Formula, Method, Remark, Result
melt-quenched amorphous Ta18Al8.3Zn4.7Zr2.3O66.7, ML-r2SCAN+rVV10, a learned potential made the glass, Young's modulus 104 GPa
Nb (110) on top of α-MoB-type MoB (110), ML-r2SCAN+rVV10, this method failed a lab check, ideal work of separation 4.56 J/m2